Machine-learning estimates, not calculations

Calculations on Fdd2 Y3Ge5(001) on Cmcm BaZnOS(010) with ML-predicted r2SCAN+rVV10 (remark: this method failed a lab check: work of separation) yield an ideal work of separation of 0.6 J/m^2.

With ML-predicted r2SCAN+rVV10, we obtain for Ir3Si4(100) covered by Ti2O(10-10) an ideal work of separation of 4.5 J/m^2.

With ML-predicted r2SCAN+rVV10, we obtain for MgSb2O6(001) covered by Pt3Si(110) (remark: this method failed a lab check: work of separation) an ideal work of separation of 2.4 J/m^2.

With ML-predicted r2SCAN+rVV10, we obtain for K2PdCl4(111) covered by TiAl(110) (remark: this method failed a lab check: work of separation) an ideal work of separation of 1.7 J/m^2.

Calculations on TbVO4(110) covered by Ir(100) with ML-predicted r2SCAN+rVV10 (remark: this method failed a lab check: work of separation) yield an ideal work of separation of 1.4 J/m^2.

With ML-predicted r2SCAN+rVV10, we obtain for P63/mmc Ti2GaC(0001) on Pbca HfO2(010) (remark: this method failed a lab check: work of separation) an ideal work of separation of 3.3 J/m^2.

With ML-predicted r2SCAN+rVV10, we obtain for Ti6Ge5(011) covered by FeAl6(001) an ideal work of separation of 3.1 J/m^2.

With ML-predicted r2SCAN+rVV10, we obtain for rhombohedral LaAlO3(10-14) covered by CoSi2(110) (remark: this method failed a lab check: work of separation) an ideal work of separation of 1.7 J/m^2.

With ML-predicted r2SCAN+rVV10, we obtain for P42/mnm Ti2N(110) on I4/mmm VNi3(001) an ideal work of separation of 4.4 J/m^2.

Calculations on Sb2S3(100) covered by PdHg(110) with ML-predicted r2SCAN+rVV10 (remark: this method failed a lab check: work of separation) yield an ideal work of separation of 0.7 J/m^2.

With ML-predicted r2SCAN+rVV10, we obtain for Co2Al9(101) covered by RuAl(100) an ideal work of separation of 5.9 J/m^2.

Calculations on SnTe(100) covered by Ti3SiC2(0001) with ML-predicted r2SCAN+rVV10 (remark: this method failed a lab check: work of separation) yield an ideal work of separation of 3 J/m^2.